Crystal	Symmetry	Functional	Resistivity times mean free path along worst axis [×10⁻¹⁶ Ω m²]
CaPt5Sb2	Immm, no. 71	ML-DFT (r2SCAN)	20.9
W3PtRh4	I4/mmm	ML-DFT (r2SCAN)	20.0
Y4SnAl3	P4/mmm, no. 123	ML-DFT (r2SCAN)	30.0
CaLa3Pd2	Pmc2_1, no. 26	ML-DFT (r2SCAN)	33.8
Co2PdPt8	C2/m, no. 12	ML-DFT (r2SCAN)	14.0
Y2RhPd3Ga4	P-4m2, no. 115	ML-DFT (r2SCAN)	19.0
Ac2MgN	Cmcm, no. 63	ML-DFT (r2SCAN)	45.5
TaTi4Nb6P4	C2/m, no. 12	ML-DFT (r2SCAN)	26.9
Pu2Hf3Sc3Al3Ga3	P4mm	ML-DFT (r2SCAN)	60
SrLa2ScRu	P4/mmm, no. 123	ML-DFT (r2SCAN)	27.1
ZrCo2Al4	P21/m	ML-DFT (r2SCAN)	40.8
YMo2Co9	Cm, no. 8	ML-DFT (r2SCAN)	25.6